(001)-oriented tetragonal Y3GaSe2 surface [P-4m2, tetragonal] | ML-r²SCAN | work function: 3.30 eV
triclinic Cs2Au2ZrTe4 [P-1, triclinic] | ML-HSE06 | predicted band gap: 1.71 eV